At the ML-r2SCAN with HSE06's shift level, amorphous Zn42Ge33In15W10 oxide (remark: a learned potential made the glass; this method failed a lab check) shows a predicted Eg (Tauc) of 3.6 eV. At the ML-r2SCAN level, FeMgF6 (#148) shows a CBM effective mass of 9 m₀.